Task: estimate the ML-DFT-r2SCAN result for an amorphous SiO2/HfO2 stack with an oxide layer whose cations are 50% tungsten and 50% scandium at a combined areal density of 10.9×10¹⁴ cm⁻² (remark: a learned potential made the glass; this method failed a lab check; the HfO2 is largely crystalline).
Answer: threshold shift -0.132 V

Q: What does ML-DFT-r2SCAN give for MgYLa2(0 0 1) (P4mm)?
A: The adsorption energy of Cl by r2SCAN is -3.16 eV.

Q: What does ML-r2SCAN+rVV10 with HSE06 band edges give for a Ti3C2Cl2 contact to ML antimony telluride (remark: this method failed a lab check)?
A: The electron barrier is 0.16 eV.

Q: What does ML-DFT-HSE06 give for MnGdGe (Pnma)?
A: The predicted band gap is 0.00 eV.

Q: What does ML-r2SCAN+rVV10 give for osmium(0001)/lanthanum aluminate (10−14) (rhombohedral perovskite structure) (remark: this method failed a lab check)?
A: The work of separation is 1.43 J/m².

Q: What does ML-DFT-r2SCAN give for PdVP(1 1 2) (Pnma)?
A: The surface energy is 1.39 J/m².

Task: estimate the ML-r2SCAN+rVV10 with HSE06 band edges result for tetragonal iron palladium (100) on top of cubic beryllium telluride (110) (remark: this method failed a lab check).
Answer: electron barrier 1.39 eV

Task: estimate the ML-DFT-PBEsol result for the (100) surface of Zr6Pt7Al16 (Fm-3m).
Answer: surface energy 2.03 J/m²